Fr₂RaSrBiSb (P1̄) was studied in ML-r2SCAN+rVV10, where its atomization energy per atom equals 2.67 eV/atom.
CuB₆Ir₂Pt₃ (Fm3̄m) was studied in ML-DFT (r2SCAN), where its atomization energy per atom equals 6.18 eV/atom.
Within ML-r2SCAN+rVV10, Bi₃O₂TeSCl (Cc) is found to have an atomization energy per atom of 3.46 eV/atom.
Within ML-DFT (r2SCAN), Sr₃Al₂Cu₄Ni₇ (P4₂/mmc) is found to have an atomization energy per atom of 3.91 eV/atom.
Within ML-r2SCAN+rVV10, PdBr₂ (P6₃/mmc) is found to have an atomization energy per atom of 2.81 eV/atom.
Within ML-r2SCAN+rVV10, CsTiPS₅ (P1̄) is found to have an atomization energy per atom of 4.20 eV/atom.
Within ML-DFT (r2SCAN), Ta₅Nb₄Ir (P4/mmm) is found to have an atomization energy per atom of 7.44 eV/atom.
Sr₁₂Al₇As (I4/mcm) was studied in ML-DFT (r2SCAN), where its atomization energy per atom equals 2.78 eV/atom.
Within ML-DFT (r2SCAN), Li4ZrF8 (Pnma) is found to have an atomization energy per atom of 4.97 eV/atom.
Within ML-DFT (r2SCAN), CoPtAl2 (Fm-3m) is found to have an atomization energy per atom of 5.23 eV/atom.
Eu₂Ti₂O₇ (Fd3̄m) was studied in ML-DFT (r2SCAN), where its atomization energy per atom equals 6.42 eV/atom.
BaCaTbBi₅Sb (R3m) was studied in ML-DFT (r2SCAN), where its atomization energy per atom equals 3.22 eV/atom.
AgNiVO₃ (P2₁/m) was studied in ML-DFT (r2SCAN), where its atomization energy per atom equals 5.00 eV/atom.
Within ML-DFT (r2SCAN), BaRh2Se2 (Pnma) is found to have an atomization energy per atom of 4.61 eV/atom.
RuO₃ (R3̄c) was studied in ML-r2SCAN+rVV10, where its atomization energy per atom equals 4.62 eV/atom.
NaCaP (P6̄2m) was studied in ML-r2SCAN+rVV10, where its atomization energy per atom equals 3.28 eV/atom.
Within ML-DFT (r2SCAN), Zn₂Al₃Si₂ (Pm) is found to have an atomization energy per atom of 3.14 eV/atom.
Y₂MoO₆ (C2) was studied in ML-DFT (r2SCAN), where its atomization energy per atom equals 6.64 eV/atom.
Within ML-DFT (r2SCAN), BaRh₆GeP₃ (P6̄m2) is found to have an atomization energy per atom of 5.22 eV/atom.
Within ML-DFT (r2SCAN), BeTi2N3 (R-3m) is found to have an atomization energy per atom of 6.16 eV/atom.
Sb4Se4 (I41/a) was studied in ML-DFT (r2SCAN), where its atomization energy per atom equals 2.71 eV/atom.
Within ML-DFT (r2SCAN), Ac₂CuBiH₂SeS₄ (P1̄) is found to have an atomization energy per atom of 4.12 eV/atom.
Sc₆Mn₂Ga₇Co₃NiRh (P4mm) was studied in ML-DFT (r2SCAN), where its atomization energy per atom equals 4.31 eV/atom.
Mn2Si4O10(O2) (P-1) was studied in ML-r2SCAN+rVV10, where its atomization energy per atom equals 5.96 eV/atom.